Neural-network predictions for materials that may not exist.

* tetragonal Cu6Zn3SnGe2S12 in I-42m, no. 121: ML-HSE06 predicted band gap 1.43 eV
* trigonal Ba3LiPb4 in P3m1, no. 156: ML-HSE06 predicted band gap 0.00 eV
* hexagonal Cs2Te in P63/mmc, no. 194: ML-HSE06 predicted band gap 2.55 eV
* orthorhombic Ag2HgGeSeS3 in Pmn21, no. 31: ML-HSE06 predicted band gap 1.14 eV
* monoclinic Co2CrSbO6 in P21/c, no. 14: ML-HSE06 predicted band gap 3.72 eV
* monoclinic Li3NbO4 in P2/c, no. 13: ML-HSE06 predicted band gap 5.56 eV
* CaBe3Al4Zn4P4N16 in P1: ML-HSE06 predicted band gap 5.07 eV
* Na2CaPaS4 in P2/m: ML-HSE06 predicted band gap 2.07 eV